{"compound": "CuAu3(111)/Te(10-10) interface, fit 2", "method": "ML-r2SCAN+rVV10", "remark": "this method failed a lab check", "work of separation W_sep [J m-2]": 0.97}
{"compound": "amorphous Si73Er27 oxide", "method": "ML-r2SCAN+rVV10", "remark": "a learned potential made the glass", "mass per unit volume [g/cc]": 3.97}
{"compound": "TlAsO2", "space_group": "Ama2, No. 40", "method": "ML-r2SCAN", "remark": "without LO-TO splitting", "highest Γ-point phonon frequency [cm^-1]": 726}
{"compound": "(02-21)-oriented NiSnP2S6 surface", "space_group": "R3, No. 146", "method": "ML-r2SCAN+rVV10", "surface energy σ [J m-2]": 0.29}
{"compound": "Mg11Mn2Cd9Te12S10", "space_group": "P212121", "method": "ML-r2SCAN and r2SCAN+rVV10", "total (electronic + ionic) dielectric constant": 8.5}
{"compound": "MgMnGa4S8", "space_group": "P-4, No. 81", "method": "ML-r2SCAN", "average electron effective mass [m0]": 0.90}
{"compound": "Al2Pd3", "space_group": "Cmce", "method": "ML-r2SCAN", "bulk modulus B_0 [GPa]": 162}
{"compound": "(110)-oriented MnAuGe surface", "space_group": "I4mm, No. 107", "method": "ML-r2SCAN", "WF [eV]": 4.52}
{"compound": "K2Zn3SiAs4", "space_group": "Ibam, No. 72", "system": "temperature: 300", "method": "ML-r2SCAN", "mean κ_lat at room temperature with no phonon–isotope scattering (r2SCAN phonon BTE) [W m⁻¹ K⁻¹]": 1.35}
{"compound": "In2WO6", "space_group": "P212121", "system": "interstitial H", "method": "an ML model of the study of a defect (r2SCAN, against HSE06's band edges, with one trapped carrier's self-interaction removed)", "remark": "further charges may be stable", "defect formation energy E_f (E_F at midgap, most favorable chemical potentials) [eV]": -0.49}
{"compound": "amorphous Si51Te49 oxide", "method": "ML-r2SCAN with HSE06's shift", "remark": "a learned potential made the glass; this method failed a lab check", "estimated band gap energy by the Tauc method [eV]": 3.82}
{"compound": "Tl5OF5", "space_group": "C2/m", "method": "ML-HSE06", "estimated bandgap [eV]": 2.58}
{"compound": "TiPt8 on GaSb(001)", "method": "ML-r2SCAN with HSE06 band edges", "remark": "this method failed a lab check", "E_c − E_F at the interface [eV]": 0.46}
{"compound": "Sb2Te3(0001)/BeO(0001)A junction", "method": "ML-r2SCAN+rVV10 with HSE06 band edges", "valence band offset of Sb2Te3 with respect to BeO [eV]": 3.29}
{"compound": "amorphous 32.7La2O3-63.9SiO2-3.4Al2O3 (mol%)", "method": "ML-r2SCAN", "remark": "a learned potential made the glass", "estimated gap with tail states [eV]": 4.53}
{"compound": "β-Ga2O3(100) covered by TaB", "method": "ML-r2SCAN with HSE06 band edges", "remark": "this method failed a lab check", "E_c − E_F at the interface [eV]": 0.26}
{"compound": "IrSbTe4", "space_group": "R3m, No. 160", "method": "ML-r2SCAN+rVV10", "ΔE_f [eV per atom]": -0.17}
{"compound": "Ce2ThO6", "space_group": "Immm, No. 71", "method": "ML-r2SCAN+rVV10", "estimated bandgap [eV]": 2.12}
{"compound": "La4Hf3O12", "space_group": "P1", "system": "Hf vacancy", "method": "ML-HSE06", "remark": "further charges may be stable", "(+/0) charge transition level above the VBM [eV]": 1.34}
{"compound": "V4Mn3Hf", "space_group": "Pmmm, No. 47", "method": "ML-r2SCAN", "estimated bandgap [eV]": 0.00}
{"compound": "Zr4ZnGa2Ni4Bi2P2", "space_group": "Ccce, No. 68", "method": "ML-HSE06", "ΔE_f [eV per atom]": -0.76}
{"compound": "(11-2)-oriented Hf3Ga surface", "space_group": "C2/c, No. 15", "method": "ML-r2SCAN", "WF [eV]": 4.13}
{"compound": "(10-14)-oriented Fe13O14 surface", "space_group": "R-3, No. 148", "method": "ML-RPBE", "RPBE adsorption energy of OOH [eV]": 3.16}
{"compound": "Hf2Al8Ga4PdRh", "space_group": "P4/mmm, No. 123", "method": "ML-r2SCAN", "ΔE_f [eV per atom]": -0.51}
{"compound": "Ba2CrSe3", "space_group": "Pnma, No. 62", "method": "ML-r2SCAN+rVV10", "ħω_p [eV]": 0.88}
{"compound": "MgYCuSe3", "space_group": "Pnma", "method": "ML-HSE06", "ΔE_f [eV per atom]": -1.43}
{"compound": "Ru(11-20)/1L α-In2Se3 (octahedral In down) contact", "method": "ML-r2SCAN+rVV10 with HSE06 band edges", "remark": "this method failed a lab check", "E_c − E_F at the interface [eV]": -0.05}
{"compound": "Cu(110)/1L GaS contact", "method": "ML-r2SCAN+rVV10", "unrelaxed W_sep [J m-2]": 0.75}
{"compound": "SrO(100)/GaGeTe(0001) interface", "method": "ML-r2SCAN+rVV10", "remark": "this method failed a lab check", "work of separation W_sep [J m-2]": 0.33}
{"compound": "(010)-oriented Ca3In6CoRh2 surface", "space_group": "C2/m, No. 12", "method": "ML-r2SCAN", "surface energy σ [J m-2]": 0.93}
{"compound": "(001)-oriented CdTa2F12 surface", "space_group": "P-1, No. 2", "method": "ML-r2SCAN+rVV10", "ionization potential [eV]": 10.27}
{"compound": "Be3Nb2ZnGa2N8", "space_group": "C2/c", "system": "(310) surface", "method": "ML-r2SCAN+rVV10", "ionization potential [eV]": 5.27}